C₄Nb₃ (space group Immm, #71) / ML-r2SCAN / vibrational free energy F_vib at T = 298 K 60 meV/atom
ZnMn2GaO6 (space group P1) / ML-r²SCAN+U / vibrational free energy F_vib at T = 298 K 47 meV/atom
BaCuSn (space group Pnma, #62) / ML-r2SCAN / vibrational free energy F_vib at T = 298 K -65 meV/atom
F₂OZr (space group R3m, #160) / ML-r2SCAN / vibrational free energy F_vib at T = 298 K 36 meV/atom